Surrogate-model predictions

crystal  space group  case  functional  remark  result
diamond cubic Si  Fd-3m  first-neighbour pair formed by interstitial Co and one Co atom in an interstitial position  ML-HSE06  -  reaction energy gain for Co_i(+1) + Co_i(+1) → Co_i–Co_i(+2) -0.26 eV
monoclinic Ga2O3  -  1NN complex of Mn at an interstitial site with Zr at a site normally held by Ga  surrogate HSE06  -  binding energy of the pair in charge state +2 -0.39 eV
monoclinic HfO2  P21/c  Nb_Hf-Nb_Hf complex  surrogate HSE06  shallow levels aren't counted  transition level above valence band (+2/+1) 3.51 eV
monoclinic ZrO2  -  complex of a vacant O site and interstitial F at nearest-neighbour separation  ML-predicted HSE06  shallow levels aren't counted  +1/0 level relative to the VBM 4.18 eV
wurtzite GaN  -  Hf_Ga-O_N complex  surrogate HSE06  -  pair binding energy for a Fermi level at the conduction band's bottom -0.25 eV
In0.5Ga0.5As, with In and Ga in alternate (001) planes (the real alloy is mostly random)  -  F_As-N_As complex  ML-predicted HSE06  shallow levels aren't counted  ε(+1/0) above the valence band maximum 0.49 eV
2H-MoS2  P63/mmc  O_S-Cl_i pair  ML-HSE06  shallow levels aren't counted  +1/0 level, VBM-referenced 0.84 eV
2H-AlN  -  extra, interstitial H atom beside a Co interstitial  ML-estimated HSE06  shallow levels aren't counted  thermodynamic charge transition level (+3/+2) from the valence band 0.76 eV
GaAs  -  substitutional P on the As sublattice diffusing with a As vacancy with charge +3, zinc-blende  ML-predicted r2SCAN  -  migration barrier 1.99 eV
θ-Al2O3  C2/m  O on the Al site beside Na substituting for Al  estimated HSE06  -  binding energy of the -1 complex 2.04 eV
bixbyite Y2O3  -  complex of Cu on the Y site and an Y_O substitution  estimated HSE06  -  binding energy of the +1 complex 4.24 eV
zircon-type ZrSiO4  -  W substituting for Si with Ta occupying one Si site as its nearest neighbour  ML-predicted HSE06  -  binding energy (positive if they attract) (between neutral defects) 0.65 eV
β-Si3N4  -  one Li atom in place of a host Si atom directly beside Mg substituting for Si  ML-estimated HSE06  shallow levels aren't counted  -3/-4 level, VBM-referenced 2.92 eV
3C-SiC  -  substitutional P on the Si site paired with a vacant Si site at nearest-neighbour distance  ML-estimated HSE06  -  fixed-charge binding energy (q = +1) 0.04 eV
cubic BN  -  interstitially diffusing Co in the 0 charge state  ML-r2SCAN  -  migration barrier 0.74 eV
hexagonal lanthanum oxide  P-3m1  Cu-on-La substitution next to vanadium in an interstitial position  estimated HSE06  shallow levels aren't counted  transition level above valence band (-3/-4) 5.24 eV
α-quartz SiO2  -  interstitial Li next to interstitial Na  ML-predicted HSE06  -  pair binding energy (Li_i(+1) + Na_i(+1) → Li_i–Na_i(+2)) -1.1 eV
tetragonal SrTiO3  -  Ca_Ti substitution paired with a zinc atom occupying a titanium site  ML-predicted HSE06  -  stabilization energy of the pair in Ca_Ti(0) + Zn_Ti(0) + h⁺ → Ca_Ti–Zn_Ti(+1) 0.7 eV
zinc-blende CdTe  -  nearest-neighbor pair of W substituting for Cd and substitutional B on the Cd sublattice  ML-predicted HSE06  -  defect-pair binding energy for B_Cd(+1) + W_Cd(+1) → B_Cd–W_Cd(+2) -0.09 eV
Hf0.5Zr0.5O2 in hafnia's polar orthorhombic form, with Hf and Zr in alternate (001) planes  -  La on the Hf sublattice next to Be occupying one Hf site  ML-HSE06  -  complex binding energy for total charge 0 1.55 eV
orthorhombic Si2N2O  -  F-on-O substitution paired with the Ti_Si substitutional defect at nearest-neighbour distance  surrogate HSE06  shallow levels aren't counted  -2/-3 ionization level above the VBM 6.35 eV
wurtzite ZnO  P63mc  Mn on Zn's site next to N on O's site  ML-estimated HSE06  -  binding energy (positive if they attract) (Mn_Zn(+1) + N_O(+1) → Mn_Zn–N_O(+2)) 1.07 eV
fluorite CaF2  -  substitutional Si on the Ca sublattice paired with a F_i interstitial  surrogate HSE06  -  binding energy of the pair in charge state -1 0.67 eV
bcc Mo  -  Bi_Mo–V_Mo pair  ML-predicted r2SCAN  -  migration enthalpy 1.79 eV